ML estimates:

ML-r2SCAN gives a dilute Al impurity in Zr [Im-3m] a heat of solution with respect to the pure elemental solute of -0.81 eV.
an ML model of a dielectric-dependent hybrid + SOC predicts that BiScO3/Sr0.5Ba0.5HfO3 on a (001) BiSc0.25In0.75O3 substrate (remark: this method failed a lab check) has a conduction-band offset (Ba0.5Sr0.5HfO3 minus BiScO3) of 1.40 eV.
ML-HSE06 + SOC predicts that Al0.8125In0.1875As/ZnSe on a (110) Zn0.6875Cd0.3125S substrate (remark: this method failed a lab check) has a conduction-band offset (ZnSe minus In0.1875Al0.8125As) of 0.18 eV.
ML-r2SCAN gives Ag5ScF8 [C2] a conduction-band effective mass of 0.59 m0.
ML-PBEsol gives a (11-1)-oriented surface of Rh3IrGe4 [Pm] a vacuum work function of 4.74 eV.
ML-r2SCANh predicts that Y2SrO4 [I4/m] has a high-frequency relative permittivity of 3.47.
ML-r2SCAN predicts that a (011)-oriented surface of CuHgTeI [Pmma] has a surface energy σ of 0.16 J/m2.
ML-r2SCAN gives AgCu2TaS4 [P-42m] a high-frequency relative permittivity of 5.25.